Properties predicted by machine learning (not first-principles results)

Formula  Space group  Method  Plasma frequency [eV]
Pt3Ag3GaIn2Ti3  P4/mmm  ML-DFT-r2SCAN  3.20